Machine-learning estimates, not calculations

With surrogate r2SCAN+rVV10, we obtain for V(110) grown on YAlO3(110) (remark: this method failed a lab check: work of separation) a work of separation of 2.12 J/m².

With surrogate r2SCAN+rVV10, we obtain for Sc2C(01-11) grown on SbI3(0001) (remark: this method failed a lab check: work of separation) a work of separation of 1.53 J/m².

Calculations on Ag(100) grown on YB4(110) with surrogate r2SCAN+rVV10 yield a work of separation of 2.3 J/m².

With surrogate r2SCAN+rVV10, we obtain for ScSe(100) grown on Y3Ge5(010) a work of separation of 0.97 J/m².

With surrogate r2SCAN+rVV10, we obtain for Bi2Al4O9(010) grown on GaAs(110) a work of separation of 0.5 J/m².

With surrogate r2SCAN+rVV10, we obtain for Sc(0001)/B-terminated MgB2(10−14) (remark: this method has passed no lab check, and failed one on pairs that react) a work of separation of 2.92 J/m².

With surrogate r2SCAN+rVV10, we obtain for Fm-3m Rh2P(110) on Cmcm YGe3(021) a work of separation of 2.75 J/m².

Calculations on NbGa3(001) grown on Cu2HgSiTe4(103) with surrogate r2SCAN+rVV10 (remark: this method failed a lab check: work of separation) yield a work of separation of 1.54 J/m².

With surrogate r2SCAN+rVV10, we obtain for Mn2Au(001) grown on YSe(100) a work of separation of 1.58 J/m².

With surrogate r2SCAN+rVV10, we obtain for Rh(100) grown on LaInO3(100) (remark: this method failed a lab check: work of separation) a work of separation of 2.07 J/m².

Calculations on I4/mcm W2B(211) on Im-3m Nb(110) with surrogate r2SCAN+rVV10 yield a work of separation of 5.66 J/m².

Calculations on ZrH2(101) grown on KH(100) with surrogate r2SCAN+rVV10 (remark: this method failed a lab check: work of separation) yield a work of separation of 0.58 J/m².

Calculations on P63/mmc Sm(0001) on P63mc BeO(11-20) with surrogate r2SCAN+rVV10 (remark: this method failed a lab check: work of separation) yield a work of separation of 1.06 J/m².

With surrogate r2SCAN+rVV10, we obtain for MoC(11-20) grown on WC(10-10) a work of separation of 4.86 J/m².

With surrogate r2SCAN+rVV10, we obtain for AlF3(10-14) grown on IrF3(10-14) a work of separation of 2.79 J/m².

With surrogate r2SCAN+rVV10, we obtain for F-43m AlAs(100) on F-43m InP(100) a work of separation of 2.28 J/m².